NaCsGa₂O₄ [P6̄m2], (Na_Cs + Cs_Na) defect complex, charge: 0 by ML-r2SCAN -> formation energy of a close antisite pair 1.35 eV
BaMgCo₂F₈ [P1̄], (Ba_Co + Co_Ba) defect complex, charge: 0 by ML-r2SCAN+U -> formation energy of a close antisite pair 1.91 eV
C₁₀H₂₀O₂Si [P2₁], (Si_H + H_Si) defect complex, charge: 0 by ML-r2SCAN -> formation energy of a close antisite pair 2.87 eV
CuZr₁₂Sn₃O₃₂ [I4̄3m], (Sn_Cu + Cu_Sn) defect complex, charge: 0 by ML-r2SCAN+rVV10 -> formation energy of a close antisite pair 0.77 eV